TaCoIn2 (No. 62) by ML-DFT (r2SCAN) -> imaginary part of the interband dielectric function at 3 eV 21
MgInAlO4 (No. 198) by ML-DFT (LDA) -> mass per unit volume 5.0 g cm⁻³
KTiF5 (No. 15) by ML-DFT (r2SCAN) -> E_coh 5.0 eV per atom
PbI4 (No. 2) by ML-DFT (r2SCAN) -> E_coh 1.9 eV per atom
Ca2ScRh4Bi3 (No. 164) by ML-DFT (r2SCAN) -> imaginary part of the interband dielectric function at 1.25 eV 21
Ca5Au2Mg (I4/mcm) by ML-DFT (r2SCAN) -> imaginary part of the interband dielectric function at 1.25 eV 20
ScPSe2O2 (No. 2) by ML-r2SCAN+rVV10 -> zero-point energy 61 meV/atom
AgZn3Ga12 (C2/m) by ML-DFT (r2SCAN) -> imaginary part of the interband dielectric function at 2 eV 25
Ag2HfSi (No. 41) by ML-DFT (r2SCAN) -> K 122 GPa
Cd2Al2S5 (No. 160) by ML-r2SCAN+rVV10 -> ΘD 274 K
U3MnH6Pb2Br12 (No. 15) by ML-r2SCAN shifted to the HSE06 gap with spin–orbit coupling -> threshold energy for direct absorption of 10 per micrometer 3.4 eV
Pt2CrW (No. 47) by ML-DFT (r2SCAN) -> electronic density of states at the Fermi level N(EF) 0.52 per eV per atom
Mn3Ti2SnS12 (No. 35) by ML-r2SCANh -> μ_0M_s 0.08 T
SrMgCl4 (No. 36) by ML-DFT (r2SCAN) -> vibrational free energy at 298 K -27 meV/atom
LiV2CrB2O4F6 (No. 8) by ML-r2SCAN+U -> density of states effective mass for electrons 8 m0
RbCaTaS4 (No. 11) by ML-r2SCAN+rVV10 shifted to the HSE06 gap -> threshold energy for direct absorption of 10 per micrometer 3.9 eV
La2Ca2Sn3 (Cmcm) by ML-DFT (r2SCAN) -> magnetic moment per atom 0.00 μ_B/atom
SnSc5Zn6 (No. 71) by ML-DFT (r2SCAN) -> imaginary part of the interband dielectric function at 0.5 eV 33
Pt2Ge5Te2 (P4/nmm) by ML-r2SCAN+rVV10 -> mean atomic volume 22 Å^3/atom
VZnF6 (No. 9) by ML-r2SCAN shifted to the HSE06 gap -> threshold energy for direct absorption of 10 per micrometer 5.5 eV
ScRuMn (P-62m) by ML-DFT (r2SCAN) -> DOS at EF 0.67 per eV per atom
Ga2InIrO8 (No. 65) by ML-DFT (r2SCAN) -> spin polarization ratio at the Fermi level 72 %
K3In6Sn3Sb14 (No. 221) by ML-r2SCAN+rVV10 -> unscreened plasma energy (minimum over polarisation directions) 1.5 eV
Ge4SnSe5 (C2/m) by ML-r2SCAN+rVV10 -> mass per unit volume 5.7 g cm⁻³